| crystal | symmetry | theory | effective hole mass [mₑ] |
|---|---|---|---|
| SbAt3Br2F6 | #2 | ML-r2SCAN+rVV10 | 2.09 |
| NaCaAs | #12 | ML-r2SCAN+rVV10 | 0.97 |
| C13H14CaBr2N2 | #13 | ML-r2SCAN+rVV10 | 4.6 |
| Cs2IF | #129 | ML-r2SCAN+rVV10 | 3.6 |